At the ML-r²SCAN+rVV10 level, Ga₃IrSr [Pm3̄m] shows a saturation magnetization of 0.040 T.

At the ML-r²SCAN+rVV10 level, Ru₃VY₂ [Cmmm] shows an interband part of Im ε(ω) at a photon energy of 0.5 eV of 34.4.

At the ML-r2SCAN level, Cu₃RaLi₄F₁₂ [Im3̄] shows a separation between the lowest conduction band and the next one of the same spin of 0.01 eV.

At the ML-r²SCAN shifted to the HSE06 gap level, C₈H₁₇N₅O₂ [Cm] shows a limiting efficiency of a 0.5-micrometre-thick solar cell based on the direct absorption spectrum of 0.0 %.